Machine-learning estimates, not calculations

ML-estimated HSE06 run on zircon-type HfSiO4, I_O substitutional defect immediately neighbouring substitutional Ge on the Si site (remark: shallow levels aren't counted) finished: location of ε(+3/+2) above the valence band edge = 0.61 eV
ML-estimated HSE06 run on diamond cubic Si (Fd-3m), Cl_Si-Pd_Si complex finished: binding energy of the pair in charge state -1 = 1.94 eV
ML-predicted HSE06 run on rhombohedral LaAlO3, Ca_Al-Ga_O complex finished: binding energy of the pair in charge state +4 = 1.7 eV
ML-HSE06 run on zinc-blende GaAs, substitutional Nb on the Ga sublattice paired with Si at an As site (remark: shallow levels aren't counted) finished: +1/0 level relative to the VBM = 0.8 eV
estimated HSE06 run on InGaZnO4 (P2/m), complex of one Al atom in place of a host Zn atom and substitutional Li on the In site at nearest-neighbour separation, an ordered alloy finished: binding energy (attraction positive) for Al_Zn(+1) + Li_In(-2) → Al_Zn–Li_In(-1) = 0.73 eV
surrogate HSE06 run on zinc-blende ZnSe, substitutional P on the Zn site next to substitutional W on the Zn site finished: binding energy when E_F lies at mid-gap = 0.09 eV
ML-HSE06 run on 4H-SiC, S substituting for C next to substitutional Te on the C sublattice finished: fixed-charge binding energy (q = +4) = -1.71 eV
ML-HSE06 run on monoclinic ZrO2 (P21/c), As on Zr's site next to Li on Zr's site finished: binding energy (positive if they attract) (Fermi level at the host's own trapped hole's level) = 0.13 eV
surrogate HSE06 run on HfZrO4 (Pc), one Cu atom in place of a host Hf atom immediately neighbouring one C atom in place of a host O atom, an ordered alloy (remark: shallow levels aren't counted) finished: +4/+3 charge-state transition energy above the VBM = 1.81 eV
ML-HSE06 run on cassiterite (SnO2), single Zn atom replacing Sn and Sc on the Sn sublattice side by side (remark: shallow levels aren't counted) finished: thermodynamic charge transition level (0/-1) from the valence band = 1.14 eV
surrogate r2SCAN run on CdTe (F-43m), vacancy-mediated Sr diffusion, zinc-blende, on Cd's site, paired with a vacancy of Cd, charge -2 finished: hopping barrier for long-range diffusion = 1.5 eV
ML-estimated HSE06 run on cubic BN, Cd at a B site next to a Ge_B substitution finished: binding energy (positive if they attract) (Fermi level at the conduction band's bottom) = 0 eV